Neural-network predictions for known or invented materials (not first-principles results).

1. ScAu2Cd (Fm-3m), (211) surface plane: ML-RPBE adsorption energy of atomic oxygen at the GGA-RPBE level -1.21 eV
2. a-In0.35Sn0.26Zr0.23Si0.16O1.825: ML-DFT-r2SCAN (remark: a learned potential made the glass) zero-frequency dielectric constant 14.8
3. ThCu2P2 (0001)/ZnO (11-20) heterojunction: ML-r2SCAN+rVV10 with HSE06 band edges ΔEv (ThCu2P2 relative to ZnO) 1.97 eV
4. 1L-SnSe on a Co (0001) electrode: ML-r2SCAN+rVV10 with HSE06 band edges (remark: this method failed a lab check) electron Schottky barrier 0.72 eV
5. Pt3Ga2Sb (Cmcm): ML-DFT-r2SCAN bulk modulus 149 GPa
6. LaPd3O4 (Pm-3n), (111) surface plane: ML-DFT-r2SCAN E_vac − EF 4.18 eV
7. amorphous Ta2O5 on Si: ML-r2SCAN with hybrid band edges (remark: a learned potential made the glass; this method failed a lab check) conduction band offset (Ta2O5 minus Si) 0.63 eV
8. YCuTeS (P21/c), interstitial H: ML-r2SCAN with HSE06 band edges (remark: further charges may be stable) acceptor level (0/-) above Ev 0.48 eV
9. CsBrOF4 (Pnma): ML-DFT-HSE06 electronic part of the relative permittivity (εel) 2.17
10. C22H42N4BaO6 (P-1): ML-r2SCAN+rVV10 hole effective mass mh* 13.9 mₑ
11. SrTi4O9 (P4/n): ML-DFT-r2SCAN static dielectric constant ε0 12.8
12. Ca3HfAlPd7 (P-3m1): ML-DFT-r2SCAN modulus of rigidity 32.6 GPa
13. GaP (P63mc), interstitial H, in the growth that favours it most: ML-r2SCAN with HSE06 band edges (remark: further charges may be stable) defect formation energy at mid-gap 2.29 eV
14. KSrAs (Pnma): ML-r2SCAN+rVV10 hole effective mass mh* 2.83 mₑ
15. amorphous Si87Al13 oxynitride with 37% N: an ML model of a learned potential mass density 2.64 g/cm³
16. Fe15NiIr2Pd2 (R3m): ML-DFT-r2SCAN predicted band gap 0.00 eV
17. GeB2Te (I-42d), neutral Te vacancy, Te-rich: ML-r2SCAN+rVV10 defect formation energy 3.90 eV
18. amorphous Al65La21Sr14 oxide: ML-r2SCAN with HSE06's shift (remark: a learned potential made the glass; this method failed a lab check) predicted Tauc gap 5.87 eV
19. ScSb on ZnO(0001): ML-DFT-r2SCAN energy per unit interface area -3.22 J m-2
20. P4Te4 (C2/c): ML-r2SCAN+D4 predicted band gap 0.80 eV
21. Pd (111)/rutile-structured ZnF2 (100) interface: ML-r2SCAN+rVV10 with HSE06 band edges electron Schottky barrier 1.93 eV
22. RbMn3Ag2As4S13 (P-31m): ML-DFT-HSE06 electronic part of the relative permittivity (εel) 6.01
23. Ti5Te3Pb2O21 (P-1), at T = 300 K: ML-DFT-r2SCAN lattice contribution to thermal conductivity in the isotopically pure limit 1.96 W/m-K
24. Mg3Ga3B3N8 (P1): ML-DFT-r2SCAN orientation-averaged linear expansion coefficient α(300 K) 4.0 ppm/K